These calculated values have been blurred a little, so none is exact

approximate r2SCAN run on GaN (P63mc), interstitial Ag atom, q = +1, wurtzite finished: kinetic barrier to long-range diffusion (within the (0 0 1) plane) = 0.04 eV
approximate HSE06 run on hexagonal La2O3, F_i carrying total charge -1 finished: long-range migration barrier (within the (0 0 1) plane) = 1.03 eV
approximate r2SCAN run on GeO2 (P3121), interstitial Zn diffusion, α-quartz, charge +2 finished: migration enthalpy (along [0 0 1]) = 0.44 eV
approximate r2SCAN run on GaAs (F-43m), interstitial aluminum diffusion, zinc-blende, charge +1 finished: kinetic barrier to long-range diffusion (in all three dimensions) = 1.74 eV